# Estimates from a network trained on simulations for known or invented materials

## Y8Ag8Se7SO8 in P-1, at 300 K
ML-DFT-r2SCAN results
isotopically pure lattice thermal conductivity: 0.91 W/(m K)

## calcium hafnium arsenide (Ca₄HfAs₄) in P4₂/nmc, for T = 300 K
ML-r2SCAN+rVV10 results
isotopically pure lattice thermal conductivity: 2.70 W/(m K)

## CdZn3S4 in Pmn21, at 300 K
ML-r2SCAN+rVV10 results
isotopically pure lattice thermal conductivity: 13.1 W/(m K)

## GaGe2PtSe3 in Pnma, temperature: 300
ML-r2SCAN+rVV10 results
mean lattice thermal conductivity with one isotope of each element at 300 K by the Boltzmann equation in r2SCAN: 4.6 W/(m K)

## Ba3CaSb2O9 in P-1, at 300 K
ML-DFT-r2SCAN results
isotopically pure lattice thermal conductivity: 1.11 W/(m K)

## KYb(NH₂)₄ in C2/c, for T = 300 K
ML-r2SCAN+rVV10 results
isotopically pure lattice thermal conductivity: 2.10 W/(m K)

## Pt4Se8Br3F in C2/m, at 300 K
ML-r2SCAN+rVV10 results
isotopically pure lattice thermal conductivity: 3.7 W/(m K)

## Cs3In2P3 in C2/m, temperature: 300
ML-r2SCAN+rVV10 results
mean lattice thermal conductivity with one isotope of each element at 300 K by the Boltzmann equation in r2SCAN: 0.58 W/(m K)

## LiGaGe₂Si₅As₂ in P2₁/m
ML-r2SCAN+rVV10 results
mean lattice thermal conductivity with one isotope of each element at 300 K by the Boltzmann equation in r2SCAN: 4.7 W/(m K)

## K₃Rb₂NaTa₂Se₈ in P1̄, for T = 300 K
ML-r2SCAN+rVV10 results
isotopically pure lattice thermal conductivity: 0.304 W/(m K)

## cesium zinc indium oxide (CsZn₂InO₄) in R3̄m, temperature: 300
ML-DFT-r2SCAN results
mean lattice thermal conductivity with one isotope of each element at 300 K by the Boltzmann equation in r2SCAN: 10.0 W/(m K)

## CaAs₂O₆ in P1, for T = 300 K
ML-DFT-r2SCAN results
isotopically pure lattice thermal conductivity: 3.5 W/(m K)

## calcium europium nickel fluoride (CaEuNiF₈) in Cc, for T = 300 K
ML-r2SCAN+U results
isotopically pure lattice thermal conductivity: 1.30 W/(m K)

## CaV₂O₆ (calcium metavanadate) in Pbcn, for T = 300 K
ML-DFT-r2SCAN results
isotopically pure lattice thermal conductivity: 3.17 W/(m K)

## LiIn₄P₃TeS in R3m, temperature: 300
ML-r2SCAN+rVV10 results
mean lattice thermal conductivity with one isotope of each element at 300 K by the Boltzmann equation in r2SCAN: 10.3 W/(m K)

## sodium strontium gallium arsenide (Na₃Sr₃GaAs₄) in P6₃mc
ML-r2SCAN+rVV10 results
mean lattice thermal conductivity with one isotope of each element at 300 K by the Boltzmann equation in r2SCAN: 1.28 W/(m K)